Machine-learning estimates, not calculations

We ran ML-predicted r²SCAN+rVV10 on a Pca21 PtGeSe(010)/Fdd2 Ba3P4(110) junction and found that its work of separation is 1 J/m².

When a Cmcm SrSn(111)/I4/m Ga2Te5(101) junction is calculated with ML-predicted r²SCAN+rVV10 (remark: this method failed a lab check: work of separation), the work of separation is 1.2 J/m².

We ran ML-predicted r²SCAN+rVV10 on Sr(111)/Mo5Si3(101) (W5Si3 type) (remark: this method has passed no lab check, and failed one on pairs that react) and found that its work of separation is 2.2 J/m².

We ran ML-predicted r²SCAN+rVV10 on a Pm-3n V3Sn(100)/R-3m Al4C3(0001) junction (remark: this method failed a lab check: work of separation) and found that its work of separation is 1.9 J/m².

When a P63/mmc Mg(0001)/Pm-3m SrHg(100) junction is calculated with ML-predicted r²SCAN+rVV10, the work of separation is 1.5 J/m².

We ran ML-predicted r²SCAN+rVV10 on Pnma CaTiO3(100) on Pnma LaCrO3(100) and found that its work of separation is 3 J/m².

We ran ML-predicted r²SCAN+rVV10 on an Im-3m Mo(100)/Pm-3m VIr3(100) junction and found that its work of separation is 5.7 J/m².

We ran ML-predicted r²SCAN+rVV10 on Fm-3m LiI(100) on F-43m SiC(110) and found that its work of separation is 0.4 J/m².

We ran ML-predicted r²SCAN+rVV10 on a P63/mmc Co(10-10)/I4/mcm CoSn2(100) junction and found that its work of separation is 2.5 J/m².

We ran ML-predicted r²SCAN+rVV10 on a Cmcm CaTi2O4(001)/P4/mmm CoPt(001) junction and found that its work of separation is 2.8 J/m².

We ran ML-predicted r²SCAN+rVV10 on a P213 CoSi(100)/P4/mmm CuAu(001) junction and found that its work of separation is 3.4 J/m².

When a Fm-3m HfN(100)/Pnma NdRhO3(100) junction is calculated with ML-predicted r²SCAN+rVV10 (remark: this method failed a lab check: work of separation), the work of separation is 3.5 J/m².

We ran ML-predicted r²SCAN+rVV10 on a Pmc21 AlGaN2(100) [wurtzite (11-20)]/R-3c NaNO3(10-11) junction and found that its work of separation is 0.8 J/m².

We ran ML-predicted r²SCAN+rVV10 on Pm-3m YPt3(100) on P42/mnm GeO2(100) (remark: this method failed a lab check: work of separation) and found that its work of separation is 1.6 J/m².

When a F-43m AlSb(111)B/P-3c1 Mg4Ta2O9(0001) junction is calculated with ML-predicted r²SCAN+rVV10, the work of separation is 1.5 J/m².

When an Im-3m Li(110)/Fm-3m RbBr(100) junction is calculated with ML-predicted r²SCAN+rVV10 (remark: this method failed a lab check: work of separation), the work of separation is 0.2 J/m².

We ran ML-predicted r²SCAN+rVV10 on Li(110)/VN(110) (rock salt type) (remark: this method has passed no lab check, and failed one on pairs that react) and found that its work of separation is 2.5 J/m².

When Pbcn W2C(101) on P6/mmm ThNi2(0001) is calculated with ML-predicted r²SCAN+rVV10, the work of separation is 4.7 J/m².

When Be(0001)/TaN(11−20) (ε-TaN structure) is calculated with ML-predicted r²SCAN+rVV10 (remark: this method has passed no lab check, and failed one on pairs that react), the work of separation is 1.9 J/m².

We ran ML-predicted r²SCAN+rVV10 on a Cmcm HfTe5(010)/P6/mmm YSi2(11-20) junction and found that its work of separation is 0.4 J/m².

We ran ML-predicted r²SCAN+rVV10 on a Fddd TiSi2(010)/F-43m InP(110) junction (remark: this method failed a lab check: work of separation) and found that its work of separation is 1.5 J/m².

We ran ML-predicted r²SCAN+rVV10 on a P63/mmc Ta2AlC(0001)/P42/nmc ZrO2(001) junction (remark: this method failed a lab check: work of separation) and found that its work of separation is 2.8 J/m².

We ran ML-predicted r²SCAN+rVV10 on a Pm-3m FeCo(110)/Pm-3m SrTl(111) junction and found that its work of separation is 2.1 J/m².

We ran ML-predicted r²SCAN+rVV10 on F-43m GaAs(110) on Fm-3m CdF2(110) and found that its work of separation is 1.2 J/m².